Crystal  Space group  System  Method  Remark  Result
monoclinic H8C6N4O3  C2, No. 5  -  ML-r2SCAN and r2SCAN+rVV10  -  electronic permittivity 2.88
orthorhombic Ba1 Ca6 Mg6  Immm, No. 71  -  ML-r2SCAN meta-GGA  -  formation energy -0.04 eV/atom
rhombohedral Dy5 Hf6 N9 Si2  R3m, No. 160  -  ML-r2SCAN meta-GGA  4f levels left out  predicted band gap 0.00 eV
hexagonal nickel(II) orthosilicate  P63mc, No. 186  paired Ni-on-Si and Si-on-Ni antisites, charge: 0  ML-r2SCAN meta-GGA  -  energy to exchange two nearby atoms 2.96 eV
Ta3N5  Cmcm  -  ML-HSE06 hybrid DFT  -  electronic permittivity 8.5
rhombohedral Hf1 P4 Si2  R3m, No. 160  (0001)-oriented surface  ML-r2SCAN meta-GGA  -  ionization potential 5.60 eV
monoclinic zirconium dioxide  P21/c, No. 14  Ca on the Zr site  ML-r2SCAN with HSE06 band edges  further charges may be stable  transition level above valence band (0/-1) 0.79 eV
non-crystalline (Ta2O5)0.379(BaO)0.359(HfO2)0.262  -  -  ML-r2SCAN with HSE06's shift  a learned potential made the glass; this method failed a lab check  predicted Tauc gap 5.01 eV
Cr4Co2IrPt  P4/mbm  -  ML-r2SCAN meta-GGA  -  predicted band gap 0.00 eV
NbSr–a-ZrO2 interface  -  -  ML-r2SCAN meta-GGA  a learned potential made the glass; this method failed a lab check  effective work function 3.54 eV
trinickel boride (011) on top of gallium phosphide (110)  -  -  ML-r2SCAN+rVV10 with HSE06 band edges  this method failed a lab check  electron barrier 1.26 eV
trigonal K8 La1 Mo7 O44 W6  P3, No. 143  -  ML-r2SCAN+U  -  bulk modulus 37.8 GPa